KPdIO6 (P312) / ML-r2SCAN / r2SCAN electronic dielectric constant: 4.18
K3Li2Mo3O12 (P21/c) / ML-HSE06 / clamped-ion dielectric permittivity ε(∞): 2.60
BaZn2Ti2O7 (Imm2) / ML-HSE06 / clamped-ion dielectric permittivity ε(∞): 4.20
BaZn2P2 (P-3m1) / ML-HSE06 / clamped-ion dielectric permittivity ε(∞): 9.8
SrIn2Se2S2 (Cccm) / ML-HSE06 / clamped-ion dielectric permittivity ε(∞): 5.44
Na2GaH5 (I41/amd) / ML-r2SCAN / clamped-ion dielectric permittivity ε(∞): 2.92
YB3O6 (C2/c) / ML-r2SCANh / clamped-ion dielectric permittivity ε(∞): 2.96
Co2Ti3O8 (R-3m) / ML-r2SCAN+U and HSE06 / clamped-ion dielectric permittivity ε(∞): 4.97